Within ML-r2SCAN+rVV10, amorphous Ag49Hf31Si10Zn10 oxide (remark: a learned potential made the glass) is found to have a formation energy of -2.27 eV atom⁻¹.
amorphous Ti38La28Ta24Si10 oxide was studied in ML-r2SCAN+rVV10 (remark: a learned potential made the glass), where its formation energy equals -3.37 eV atom⁻¹.
Within ML-r2SCAN+rVV10, melt-quenched amorphous Si₁₇.₆Al₁₀.₉Zr₆.₇O₆₄.₉ (remark: a learned potential made the glass) is found to have a formation energy of -3.14 eV atom⁻¹.
melt-quenched amorphous Si₂₃.₉Ta₅.₈Zr₂.₆O₆₇.₆ was studied in ML-r2SCAN+rVV10 (remark: a learned potential made the glass), where its formation energy equals -3.01 eV atom⁻¹.